Estimated by a model fitted to DFT

| Crystal | Case | Theory | Remark | Result |
|---|---|---|---|---|
| baddeleyite (ZrO2) | nearest-neighbour pair of the W_Zr substitutional defect and an extra N atom between lattice sites | ML-predicted HSE06 | shallow levels aren't counted | energy of the +4/+3 transition above the valence band top 1.46 eV |
| polar orthorhombic HfO2 | F_i-Ni_i pair | estimated HSE06 | shallow levels aren't counted | +3/+2 level relative to the VBM 1.08 eV |